Note: every value here is a machine-learned estimate of the named method's result; none was calculated or measured. Some random noise has been added.

With ML-estimated HSE06, the defect-defect binding energy for silicon with interstitial Cr sitting right next to Zr substituting for Si (remark: all defects neutral) is about 1.4 eV.
Method: ML-estimated HSE06; property: pair binding strength (energy by which the neutral pair lies below its separate neutral constituents); structure: a pair of adjacent defects in SiGe comprising a single F interstitial and the N interstitial; value: 1.92 eV.
Method: ML-estimated HSE06; property: neutral-interstitial binding energy; structure: a single P3V defect in silicon after capturing Ag at an interstitial site; value: 4.3 eV.
ML-estimated HSE06 binding energy (energy released when two neutral defects form a neutral pair) for Mn substituting for Si next to substitutional Ba on the Si site in silicon: about 1.9 eV.
Within ML-estimated HSE06, the interstitial trapping energy (energy before capture minus energy after, neutral charge states throughout) for B at an interstitial site held at a dopant-vacancy complex of composition NV in Si (Fd-3m) comes to about 6.0 eV.
The entry for Ta on the Si sublattice paired with the Hf-on-Ge substitution at nearest-neighbour distance in SiGe (F-43m) records the ML-estimated HSE06 pair stabilization energy (energy saved by combining two neutral defects into a neutral complex) as about 2.4 eV.
Estimated neutral binding energy (referenced to the two isolated neutral defects, positive if pairing is favoured) for substitutional Cd as a nearest neighbour of Mg on the Si sublattice in silicon (ML-estimated HSE06): 0.9 eV.
